Surrogate-model predictions

compound, method, work of separation [J m⁻²]
cubic CsAu(110) on half-Heusler LiZnN(110), ML-predicted r2SCAN+rVV10, 0.75
orthorhombic Pt2Ge3(001) on tetragonal NbP(001), ML-predicted r2SCAN+rVV10, 3.56
tetragonal Nb3B2(110) on orthorhombic BaAg2(112), ML-predicted r2SCAN+rVV10, 2.3
P4/mbm Hf3Si2(100) on P63/m Nb3Te4(10-10), ML-predicted r2SCAN+rVV10, 2.38